Estimated by a model fitted to DFT

surrogate HSE06 gives a Cu atom occupying a Ga site paired with Sn at a Ga site in wurtzite GaN (space group P63mc) a pair binding energy for a Fermi level at mid-gap of 0.79 eV.
ML-HSE06 gives the Mg_Ge-C_i complex in argutite (GeO2) a binding energy when E_F lies at the valence band's top of 2.42 eV.
ML-estimated HSE06 predicts that the C-on-O substitution as a nearest neighbour of the Sr_Hf substitutional defect in HfZrO4 (space group Pc) (an ordered alloy) has a pair binding energy (C_O(0) + Sr_Hf(-2) → C_O–Sr_Hf(-2)) of 0.5 eV.
ML-estimated HSE06 gives substitutional Re on the Hf site adjacent to one H atom in an interstitial position in monoclinic HfO2 a fixed-charge binding energy (q = +3) of -0.36 eV.
ML-estimated HSE06 gives P at a N site beside Hf substituting for B in bulk hexagonal BN a defect-pair binding energy for Hf_B(-1) + P_N(0) → Hf_B–P_N(-1) of 1.81 eV.
ML-predicted HSE06 predicts that one S atom in place of a host O atom in the first coordination shell of one Nb atom in place of a host Al atom in θ-Al2O3 (space group C2/m) has a complex binding energy, Nb_Al(+1) + S_O(0) → Nb_Al–S_O(+1) of 0.32 eV.
estimated HSE06 predicts that a complex of Be replacing a Si atom and a P atom occupying a Si site in α-quartz SiO2 has a defect-pair binding energy for Be_Si(-1) + P_Si(+1) → Be_Si–P_Si(0) of 1.54 eV.
ML-DFT-HSE06 predicts that a defect pair of an interstitial vanadium atom and a nitrogen-on-oxygen substitution in β-Ga₂O₃ has a binding energy (positive if they attract) (N_O(+1) + vanadium_i(+3) → N_O–vanadium_i(+4)) of -0.41 eV.
ML-HSE06 gives a complex of the oxygen vacancy and an extra, interstitial chromium atom in bixbyite In2O3 a binding energy of the complex formed via v_O(+2) + Cr_i(+2) → v_O–Cr_i(+4) of -1.07 eV.
surrogate HSE06 gives substitutional B on the Y sublattice next to a H_i interstitial in bixbyite Y2O3 a binding energy of the complex formed via B_Y(+1) + H_i(+1) → B_Y–H_i(+2) of 0.74 eV.
ML-estimated HSE06 gives a single K interstitial paired with one Ga atom in place of a host Si atom at nearest-neighbour distance in SiGe, ordered as zinc blende (the real alloy is random) an equilibrium binding energy at mid-gap of 0.45 eV.
ML-HSE06 predicts that B on the C site paired with a Sn_Si substitution in 3C-SiC has an energy released by the reaction B_C(0) + Sn_Si(0) → B_C–Sn_Si(0) of 0.45 eV.